Rough figures, taken from calculations and perturbed at random.

Note that the approximate r2SCAN+rVV10 with HSE06 band edges valence offset (film less substrate) for R-3c Ga2O3(0001) on P-3m1 BaMg2P2(0001) is -3.79 eV.
Applied to GaSe (0001) [P6_3/mmc] on rhombohedral MgAl2Se4 (0001), approximate r2SCAN+rVV10 with HSE06 band edges gives the valence offset (film less substrate) as about 0.0 eV.
The valence offset (film less substrate) that approximate r2SCAN+rVV10 with HSE06 band edges assigns to orthorhombic SrBi2Ta2O9 (100) on orthorhombic SrHfO3 (010) is 0.3 eV.
For hexagonal LiO (10-10) on monoclinic SrNb2O6 (011), the valence offset (film less substrate) at the approximate r2SCAN+rVV10 with HSE06 band edges level of theory is 1.25 eV.
